About these data: all values are estimated by a machine-learned model of the named method and are neither calculated nor measured. Some random noise has been added.

In estimated HSE06, the binding energy (drop in energy from two distant neutral defects to one neutral pair) associated with the W interstitial paired with one Ru atom in an interstitial position at nearest-neighbour distance in monoclinic ZrO2 is 0.72 eV.
Checked the estimated r2SCAN+rVV10 separation energy per unit area (after relaxation, impurity kept on the side that minimizes the energy) for a film of Fe(110) on rock salt-type NaCl(110) with 3.0e14 N atoms per square centimetre at the interface (remark: this method failed a lab check: a work of adhesion's change between two substrates) and got 0.8 J/m2.
The estimated HSE06 pair dissociation energy (energy needed to split the neutral pair into isolated neutral defects) for zinc-blende ZnTe with Cl at a site normally held by Te sitting right next to Hf at a site normally held by Zn is 0.5 eV.
With the estimated r2SCAN functional, the relaxed film-substrate work of separation for the Sr(111)/anti-CdI2-type Ta2C(01-11) stack with 1.0e15 atoms/cm² of H between the layers (remark: not checked against measurements) works out to about 1.7 J/m2.
Evaluating the interstitial detachment energy (cost of moving the added interstitial far from the cluster, all species neutral) for the vacancy-centred Ga2V cluster in Ge after capturing Ag at an interstitial site with estimated HSE06 gives about 3.8 eV.
The predicted neutral binding energy (referenced to the two isolated neutral defects, positive if pairing is favoured) for Si (Fd-3m) with Ni on the Si sublattice sitting right next to Sc at an interstitial site, using estimated HSE06, is about 2.32 eV.
With exchange and correlation described by estimated HSE06, the neutral complex binding energy for the 1NN complex of Hf substituting for Si with an extra W atom between lattice sites in ZrSiO4 (I41/amd) is 0.8 eV.
For the work of separation after relaxation of a layer of Rh(001) on a substrate of bixbyite-type Sc2O3(110) with 1.5e14 F atoms per square centimetre sandwiched between them (remark: not checked against measurements), estimated r2SCAN yields 1.08 J/m².
